Estimated by a model fitted to DFT

We ran estimated r2SCAN+rVV10 on Pm3̄m TmTl(111) with an Im3̄m Na(111) overlayer and found that its ideal work of separation (W_sep) is 1.09 J/m2. We ran estimated r2SCAN+rVV10 on P3̄m1 SrMg₂Sb₂(0001) with a P6₃/mcm Zr₅Si₃(0001) overlayer (remark: this method failed a lab check: work of separation) and found that its ideal work of separation (W_sep) is 2.39 J/m2. When a Ce(111)/wolframite-type InTaO₄(1̄11) stack is calculated with estimated r2SCAN+rVV10 (remark: this method failed a lab check: a work of adhesion's change between two substrates), the separation work is 2.74 J/m2. When P6₃/mmc AlTi₄N₃(0001) with a P4/mmm MnIr(110) overlayer is calculated with estimated r2SCAN+rVV10, the ideal work of separation (W_sep) is 5.27 J/m2. We ran estimated r2SCAN+rVV10 on Pnnm PtO₂(010) with an Im3̄m Mo(110) overlayer (remark: this method failed a lab check: work of separation) and found that its ideal work of separation (W_sep) is 4.9 J/m2. We ran estimated r2SCAN+rVV10 on Cmcm Hf₃AlN(021) with a Pm3̄m YAg(100) overlayer and found that its ideal work of separation (W_sep) is 2.92 J/m2. When P6₃/mmc Zn(0001) with a Pm3̄m TmIn₃(100) overlayer is calculated with estimated r2SCAN+rVV10, the ideal work of separation (W_sep) is 1.62 J/m2. We ran estimated r2SCAN+rVV10 on I4̄2m Zr₃GeO₈(001) with a Pnma MoGe₂(100) overlayer (remark: this method failed a lab check: work of separation) and found that its ideal work of separation (W_sep) is 0.99 J/m2. We ran estimated r2SCAN+rVV10 on a Sr(001)/rock salt-type SrO(110) stack (remark: this method failed a lab check: a work of adhesion's change between two substrates) and found that its separation work is 1.13 J/m2. We ran estimated r2SCAN+rVV10 on R3̄m Sr₃P₂O₈(0001) with a F4̄3m CdTe(111)B overlayer and found that its ideal work of separation (W_sep) is 0.49 J/m2. We ran estimated r2SCAN+rVV10 on Pmc2₁ ScAlN₂(110) [wurtzite (10-10)] with a P6₄22 TaSi₂(101̄0) overlayer (remark: this method failed a lab check: work of separation) and found that its ideal work of separation (W_sep) is 2.92 J/m2. We ran estimated r2SCAN+rVV10 on Fm-3m AcH2(111) on P63/mmc Ti(10-10) and found that its ideal work of separation (W_sep) is 2.13 J/m2. When Pnma Fe3C(010) on P42/mnm TiO2(100) is calculated with estimated r2SCAN+rVV10 (remark: this method failed a lab check: work of separation), the ideal work of separation (W_sep) is 2.19 J/m2. When Fm3̄m Al(111) with a Pm3̄m LiTl(111) overlayer is calculated with estimated r2SCAN+rVV10, the ideal work of separation (W_sep) is 1.22 J/m2. When Pnma Ni₂Si(001) with a Fm3̄m Co(100) overlayer is calculated with estimated r2SCAN+rVV10, the ideal work of separation (W_sep) is 4.43 J/m2. We ran estimated r2SCAN+rVV10 on Cmcm HfGe₂(001) with a C2/m TiO(001) overlayer and found that its ideal work of separation (W_sep) is 2.2 J/m2.